Estimated by a model fitted to DFT

CuGaSe<sub>2</sub>(110) on LuNiSb(110) was studied in surrogate r2SCAN+rVV10, where its work of separation equals 1.42 J/m².
P4/mbm Mo3B2(100) on Fm-3m RbH(110) was studied in surrogate r2SCAN+rVV10 (remark: this method failed a lab check: work of separation), where its work of separation equals 1.56 J/m².
P63/mmc Co(0001) on P4/mmm FePd(101) was studied in surrogate r2SCAN+rVV10, where its work of separation equals 3.86 J/m².
NiSb(10-11) on MoB(001) was studied in surrogate r2SCAN+rVV10, where its work of separation equals 2.98 J/m².
InSe(0001) [P6<sub>3</sub>/mmc] on PbBr<sub>2</sub>(001) was studied in surrogate r2SCAN+rVV10, where its work of separation equals 0.19 J/m².
K<sub>3</sub>As(10-10) on ScAl<sub>3</sub>N<sub>4</sub>(010) [wurtzite (11-20)] was studied in surrogate r2SCAN+rVV10, where its work of separation equals 0.77 J/m².
MgNb<sub>2</sub>O<sub>6</sub>(100) on MgB<sub>7</sub>(001) was studied in surrogate r2SCAN+rVV10, where its work of separation equals 1.55 J/m².
Within surrogate r2SCAN+rVV10, MgTi<sub>2</sub>O<sub>5</sub>(110) on Sr<sub>3</sub>SiO(010) is found to have a work of separation of 1.48 J/m².
Within surrogate r2SCAN+rVV10, I4/m Ti5Se4(110) on Fm-3m NaBr(100) (remark: this method failed a lab check: work of separation) is found to have a work of separation of 0.34 J/m².
Na(110) on TiSi(110) (FeB structure) was studied in surrogate r2SCAN+rVV10 (remark: this method has passed no lab check, and failed one on pairs that react), where its work of separation equals 1.04 J/m².
Within surrogate r2SCAN+rVV10, Mo(110) on DyH<sub>2</sub>(110) is found to have a work of separation of 2.52 J/m².
Within surrogate r2SCAN+rVV10, Hf(0001) on VH<sub>2</sub>(110) is found to have a work of separation of 3.5 J/m².
LiF(100) on AgInO<sub>2</sub>(01-12) was studied in surrogate r2SCAN+rVV10, where its work of separation equals 0.57 J/m².
BaZnF<sub>4</sub>(110) on MgNb<sub>2</sub>O<sub>6</sub>(100) was studied in surrogate r2SCAN+rVV10, where its work of separation equals 1.42 J/m².
MgPd(100) on Ba<sub>2</sub>PCl(10-14) was studied in surrogate r2SCAN+rVV10 (remark: this method failed a lab check: work of separation), where its work of separation equals 1.65 J/m².
Within surrogate r2SCAN+rVV10, LaMg<sub>3</sub>(111) on HfB<sub>2</sub>(10-11) is found to have a work of separation of 2.61 J/m².
P-6m2 TaN(10-10) on Pa-3 PtAs2(110) was studied in surrogate r2SCAN+rVV10 (remark: this method failed a lab check: work of separation), where its work of separation equals 0.97 J/m².
Fm-3m YH2(110) on Cmcm TiSi2(021) was studied in surrogate r2SCAN+rVV10, where its work of separation equals 2 J/m².
MgSc<sub>2</sub>S<sub>4</sub>(110) on HfSe<sub>3</sub>(001) was studied in surrogate r2SCAN+rVV10, where its work of separation equals 0.25 J/m².
Within surrogate r2SCAN+rVV10, K<sub>2</sub>O(111) on KF(100) is found to have a work of separation of 0.27 J/m².
Within surrogate r2SCAN+rVV10, NbAu<sub>2</sub>(11-20) on CuAl(10-1) is found to have a work of separation of 3.14 J/m².
Fd-3m Bi2Ir2O7(111) on Pm-3m HoHg(100) was studied in surrogate r2SCAN+rVV10, where its work of separation equals 5.07 J/m².
Within surrogate r2SCAN+rVV10, cubic ZrO2(111) on top of cubic K2PtCl6(111) is found to have a work of separation of 0.45 J/m².
Within surrogate r2SCAN+rVV10, fluorite-type CoSi<sub>2</sub>(110) with a Na(110) overlayer (remark: this method has passed no lab check, and failed one on pairs that react) is found to have a work of separation of 1.5 J/m².
Within surrogate r2SCAN+rVV10, P63/mmc Co(10-10) on Pnma NiGe(011) is found to have a work of separation of 2.87 J/m².
tetragonal YSi<sub>2</sub>(103) on LuS(100) was studied in surrogate r2SCAN+rVV10, where its work of separation equals 1.39 J/m².
Within surrogate r2SCAN+rVV10, Pt<sub>2</sub>Si<sub>3</sub>(0001) on ErAs(100) is found to have a work of separation of 1.66 J/m².
SrHg(111) on CaMg<sub>2</sub>Sb<sub>2</sub>(0001) was studied in surrogate r2SCAN+rVV10 (remark: this method failed a lab check: work of separation), where its work of separation equals 0.94 J/m².
I4/mmm WSi2(001) on P42/mnm ZnSb2O6(100) was studied in surrogate r2SCAN+rVV10 (remark: this method failed a lab check: work of separation), where its work of separation equals 2.84 J/m².
P63/mmc Hf(10-11) on P4/mmm MnPd(110) was studied in surrogate r2SCAN+rVV10, where its work of separation equals 3.85 J/m².
Within surrogate r2SCAN+rVV10, I41md NbP(001) on P-421m AgYTe2(001) (remark: this method failed a lab check: work of separation) is found to have a work of separation of 1.79 J/m².
Fd-3m LaRu2(111) on Fm-3m ZrO2(111) was studied in surrogate r2SCAN+rVV10 (remark: this method failed a lab check: work of separation), where its work of separation equals 1.42 J/m².